Surrogate-model predictions for known or invented materials (not calculations)

ML-r2SCAN+rVV10 predicts that ordered BeSn₀.₅Ge₀.₅N₂ in Pc has a predicted bandgap of 2.91 eV.

ML-PBEsol gives Mg2Ta2Ti3N8 in Cmc21 a predicted bandgap of 0.00 eV.

ML-r2SCAN predicts that ZrTiFe4B5 in Ibam has a predicted bandgap of 0.00 eV.

ML-r2SCAN+rVV10 gives GaSn₁₀IO₁₆ in Pca2₁ a predicted bandgap of 1.53 eV.